ML-r2SCAN+rVV10 gives amorphous Zr77Te17Ba6 oxide (remark: a learned potential made the glass) a density of 5.4 g/cm³.